Calculated results with some random noise added

approximate HSE06 predicts that a Fe_Ga substitution paired with Hf in place of one Ga atom in β-Ga2O3 has a +1/0 charge-state transition energy above the VBM of 3.06 eV.
approximate HSE06 predicts that one Al atom in place of a host Zr atom immediately neighbouring the Ta-on-Hf substitution in Hf0.5Zr0.5O2 in hafnia's polar orthorhombic form, with Hf and Zr in alternate (001) planes has a depth of the +1/0 level below the CBM of 4.18 eV.
approximate HSE06 gives Mg replacing an Al atom next to a Zn atom occupying an Al site in wurtzite AlN a binding energy (positive if they attract) (Fermi level at the valence band's top) of 0.17 eV.
approximate HSE06 predicts that the nearest-neighbour pair of the V_O defect and the V_O defect in cubic Sc2O3 (Ia-3) has a stabilization energy of the pair in v_O(-1) + v_O(0) → v_O–v_O(-1) of 0.35 eV.
approximate HSE06 hybrid DFT predicts that an As atom occupying a Si lattice site complexed with a vanadium atom occupying a Si lattice site in 4H-carborundum has a pairing energy (positive if bound) for As<sub>Si</sub><sup>+</sup> + vanadium<sub>Si</sub><sup>0</sup> ⇌ (As<sub>Si</sub>-vanadium<sub>Si</sub>)<sup>+</sup> of -0.38 eV.
approximate HSE06 predicts that the nearest-neighbour configuration of one Sn atom in place of a host Si atom and Te substituting for Si in diamond cubic Si has a +2/+1 level, VBM-referenced of 0.35 eV.
approximate HSE06 gives Al on Ge's site next to P on Ge's site in α-quartz GeO2 (P3121) an energy of the +1/0 transition above the valence band top of 0.32 eV.
approximate HSE06 gives the 1NN complex of Zr occupying one Hf site with S occupying one O site in monoclinic HfO2 (P21/c) a transition level above valence band (0/-1) of 4.79 eV.
approximate HSE06 gives a tellurium atom occupying a phosphorus site next to a H_i interstitial in zinc-blende GaP (remark: Te_P–H_i(+2) is lower with its parts further apart) a pair binding energy at total charge +2 of -0.04 eV.